Estimates for ideal, clean interfaces

ML-estimated r²SCAN+rVV10 run on YGe(010)/LaNi2(110) interface finished: interfacial work of separation = 2.5 J/m^2
ML-estimated r²SCAN+rVV10 run on ZnGa2S4(100)/WO3(001) interface finished: interfacial work of separation = 0.2 J/m^2
ML-estimated r²SCAN+rVV10 run on ScNi2(100)/YAg(100) interface finished: interfacial work of separation = 3.1 J/m^2
ML-estimated r²SCAN+rVV10 run on NbTe4(100)/MgO(100) interface (remark: this method failed a lab check: work of separation) finished: interfacial work of separation = 0.4 J/m^2
ML-estimated r²SCAN+rVV10 run on Pm-3m HoTl(100) on Fm-3m Cu(100) finished: interfacial work of separation = 2.9 J/m^2
ML-estimated r²SCAN+rVV10 run on Li2S(110)/SrTiO3(100) interface finished: interfacial work of separation = 1.2 J/m^2
ML-estimated r²SCAN+rVV10 run on NbIr(110)/tetragonal MoO2(100) interface finished: interfacial work of separation = 2.9 J/m^2
ML-estimated r²SCAN+rVV10 run on Sr2Ru3O10(100)/NiGe(011) interface finished: interfacial work of separation = 1.8 J/m^2